# A fitted model's guesses for known or invented materials

We ran ML-r²SCAN on Cu2Os3WSe10 (Pc) and found that its predicted bandgap is 0.00 eV.

When O migration by the vacancy mechanism in BaTiO3 (Pnma) (charge: -2, path: the easiest) is calculated with ML-r2SCAN on a learned potential's paths, the migration energy barrier is 0.45 eV.

When amorphous S73Si27 is calculated with ML-HSE06 (remark: a learned potential made the glass), the predicted bandgap energy with band tails omitted is 3.82 eV.

We ran ML-r2SCAN+rVV10 on Hg3Te19Rh3I13 (Cc) and found that its electron effective mass is 1.03 m0.